Neural-network predictions:

With ML-r²SCAN, we obtain for ordered Hf$_{0.5}$Zr$_{0.5}$VSb in R32 an absolute DOS spin polarization at E$_{F}$ of 0 %.
With ML-r2SCAN + spin-orbit coupling, we obtain for AgCsSiTe$_{3}$ in Cmcm a valence-band spin-splitting coefficient α of 0.000 eV Å.
Calculations on Ag3NbTe4 in Pnma with ML-r2SCAN+rVV10 yield a Debye characteristic temperature of 137 K.
With ML-r²SCAN, we obtain for tungsten monoboride in Cmcm a vibrational Helmholtz free energy at 50 K of 67 meV/atom.
With ML-r2SCAN shifted to the HSE06 gap, we obtain for Sc6AtO12 in R-3 a long-wavelength limit of the optical refractive index n$_{∞}$ of 2.2.
Calculations on a tetragonal MoO$_{2}$(101)/orthorhombic Bi$_{2}$GeO$_{5}$(110) stack with ML-r2SCAN+rVV10 with HSE06 band edges (remark: this method failed a lab check) yield a p-type Schottky barrier of 3.0 eV.
Calculations on Y4InTe3 in I4mm with ML-r2SCAN+rVV10 yield a smallest principal plasma frequency of 2.7 eV.
Calculations on the Ba-Mg-Fe-Pt compound Ba$_{2}$Mg$_{4}$FePt in Amm2 with ML-r²SCAN yield an imaginary dielectric function ε$_{2}$(633 nm) of 14.
With ML-r2SCAN+U, we obtain for Cr$_{2}$O$_{8}$SbTi in Pmma a saturation magnetic polarisation J$_{s}$ of 0.42 T.
Calculations on strontium zinc germanide (SrZnGe) in Pnma with ML-r²SCAN yield a mean imaginary part of the interband dielectric function from 800 to 2500 nm of 10.
With ML-r2SCAN+rVV10, we obtain for Ca$_{4}$P$_{2}$RbSb in R-3m an effective mass of holes in the a–b plane of 1.4 m_e.
Calculations on Cu$_{2}$O$_{12}$S$_{3}$ in R-3 with ML-r2SCAN shifted to the HSE06 gap yield a refractive-index anisotropy at 589 nm of 0.3.